Estimates from a network trained on simulations for real and hypothetical materials (not simulated directly):

Compound	Symmetry	System	Functional	Thermal diffusivity due to phonons [mm²/s]
AlScSe3	Pnma	at 300 K	ML-r2SCAN	3.2
Rb3Sr4InSn2S9	P21	at 300 K	ML-r2SCAN	0.6
CsMg(CO3)2	P-1, no. 2	at T = 300 K	ML-r2SCAN	0.8
ZnAu2F8	P21/c, no. 14	at T = 300 K	ML-r2SCAN	0.6
SrPbMoO6	P-6c2, no. 188	at T = 300 K	ML-r2SCAN	1.4
LaCrS3	Pnma, no. 62	at T = 300 K	ML-r2SCAN	2.5
K2PbO3	Cmc21, no. 36	at T = 300 K	ML-r2SCAN	0.9
perovskite RbCoF3	-	at T = 300 K	ML-r2SCAN+U	1.6
Na4BeP2	R-3m	at 300 K	ML-r2SCAN+rVV10	1.7
Ca8Ta4Ge3PtO24	P-1	at 300 K	ML-r2SCAN+U	1.3
Np2O5	C2/c, no. 15	at T = 300 K	ML-r2SCAN	2.6
GaPO4	Pnma	at 300 K	ML-r2SCAN+U	2.5
Ba3ZnTa2O9	P-3m1	at 300 K	ML-r2SCAN	1.8
MgPdCl6	R-3, no. 148	at T = 300 K	ML-r2SCAN+U	2.0
Sc2Cu2O5	Pnma, no. 62	at T = 300 K	ML-r2SCAN	2.6
Cd2TiAs4	Pnma, no. 62	at T = 300 K	ML-r2SCAN	1.3